ML-DFT (r2SCAN) gives Hf2Al2AgC2 [I4/mmm] an elastic tensor component C33 of 271 GPa.
ML-DFT (r2SCAN) predicts that TaFe6Co [P-42m] has an elastic tensor component C33 of 270 GPa.
ML-DFT (r2SCAN) gives CaZnCu [Cmcm] an elastic tensor component C33 of 97 GPa.
ML-DFT (r2SCAN) gives Ba2As3Ga [R-3m] an elastic tensor component C33 of 79 GPa.
ML-DFT (r2SCAN) predicts that Y4CuPd3 [Pmm2] has an elastic tensor component C33 of 118 GPa.
ML-DFT (r2SCAN) gives Co2Re3B4P8Ru4 [Immm] an elastic tensor component C33 of 479 GPa.
ML-DFT (r2SCAN) predicts that Lu2Zn4HfO4S5 [I-4m2] has an elastic tensor component C33 of 119 GPa.
ML-DFT (r2SCAN) predicts that VCa2O4 [C2/m] has an elastic tensor component C33 of 225 GPa.
ML-DFT (r2SCAN) predicts that Li2MgBr4 [Pbam] has an elastic tensor component C33 of 59 GPa.
ML-DFT (r2SCAN) gives Ca2As5PF2 [P4/nmm] an elastic tensor component C33 of 70 GPa.
ML-DFT (r2SCAN) gives HfZn6Si3C3 [P6/mmm] an elastic tensor component C33 of 247 GPa.
ML-DFT (r2SCAN) gives In2VFe [P4/mmm] an elastic tensor component C33 of 131 GPa.
ML-DFT (r2SCAN) gives YZnMg [P-6m2] an elastic tensor component C33 of 84 GPa.
ML-DFT (r2SCAN) predicts that mercuric molybdate [I41/a] has an elastic tensor component C33 of 115 GPa.
ML-DFT (r2SCAN) predicts that Ca2RhSb8 [P4/mmm] has an elastic tensor component C33 of 91 GPa.
ML-DFT (r2SCAN) gives VGa2Si6W3 [Cmce] an elastic tensor component C33 of 425 GPa.
ML-r2SCAN+rVV10 gives Gd6As2SnSe3 [C2/m] an elastic tensor component C33 of 121 GPa.
ML-DFT (r2SCAN) predicts that Ta8Ga [I4/mmm] has an elastic tensor component C33 of 252 GPa.
ML-DFT (r2SCAN) predicts that Nb5Re3Si6Ir5 [Pmmm] has an elastic tensor component C33 of 463 GPa.
ML-DFT (r2SCAN) gives MgZn5 [Pmn21] an elastic tensor component C33 of 123 GPa.
ML-DFT (r2SCAN) gives Sc4Pd2Sn5 [P4/mnc] an elastic tensor component C33 of 123 GPa.
ML-DFT (r2SCAN) gives ScMg6Ga6 [Immm] an elastic tensor component C33 of 100 GPa.
ML-r2SCAN+rVV10 gives Ba2Bi [I4/mmm] an elastic tensor component C33 of 50 GPa.
ML-DFT (r2SCAN) predicts that Y2ScZn3 [P-3m1] has an elastic tensor component C33 of 142 GPa.
ML-DFT (r2SCAN) predicts that Sr2FeTePO3 [P4/nmm] has an elastic tensor component C33 of 85 GPa.
ML-r2SCAN+rVV10 gives Ba9Sb3N2 [P-3m1] an elastic tensor component C33 of 58 GPa.
ML-DFT (r2SCAN) gives Hf2Rh4InSn [P4/mmm] an elastic tensor component C33 of 228 GPa.
ML-r2SCAN+rVV10 gives Tl2PuCl5 [Pnma] an elastic tensor component C33 of 38 GPa.
ML-r2SCAN+rVV10 predicts that C7H5AgO5S [P-1] has an elastic tensor component C33 of 42 GPa.
ML-DFT (r2SCAN) predicts that Sr5Mo3Hf [P63/mcm] has an elastic tensor component C33 of 58 GPa.
ML-DFT (r2SCAN) predicts that CaZr4Mg5 [P4/mmm] has an elastic tensor component C33 of 73 GPa.
ML-r2SCAN+rVV10 gives ScNbS4 [C2/m] an elastic tensor component C33 of 128 GPa.